Estimated by a model fitted to DFT

Crystal & Symmetry & Case & Method & Remark & Result \\
\hline
4H-SiC & P63mc & Si on C's site next to a vacancy of Si & ML-HSE & shallow levels aren't counted & (3+/2+) defect level above the top of the valence band 0.02 eV \\
monoclinic HfO2 & P21/c & Lu on Hf's site next to Si on O's site & ML-estimated HSE & - & pairing energy ((Lu$_{Hf}$–Si$_{O}$)$^{•}$ from Lu$_{Hf}$′ + Si$_{O}^{••}$, positive if bound) 0.9 eV \\
fluorite-type CaF$_2$ & Fm$\bar{3}$m, #225 & migration of the Sn interstitial, net charge +4 & ML-estimated r²SCAN & - & migration barrier 2.7 eV \\
cubic diamond (C) & - & Cr-Li pair (Cr$_{i}$–Li$_{i}$) & ML-estimated HSE & - & pairing energy (neutral pair from neutral constituents, positive if bound) 3.25 eV \\
zinc-blende GaP & F$\bar{4}$3m, #216 & Cu-Hf pair (Cu$_{Ga}$–Hf$_{Ga}$) & ML-HSE & - & pairing energy (E$_F$ = E$_v$ + E$_g$/2, positive if bound) 0.76 eV \\
wurtzite GaN & P63mc & Y on Ga's site next to interstitial F & estimated HSE & shallow levels aren't counted & (+/0) defect level below the bottom of the conduction band 2.58 eV \\
HfZrO4 & Pc & Al on Zr's site next to Ca on Hf's site, an ordered alloy & estimated HSE & - & pairing energy (n-type limit, E$_F$ = E$_c$, positive if bound) -0.08 eV \\
rhombohedral AlLaO$_3$ & R$\bar{3}$c, #167 & Mn-H pair (Mn$_{La}$–H$_{i}$) & surrogate HSE & - & pairing energy ((Mn$_{La}$–H$_{i}$)$^{×}$ from Mn$_{La}$′ + H$_{i}^{•}$, positive if bound) 0.97 eV \\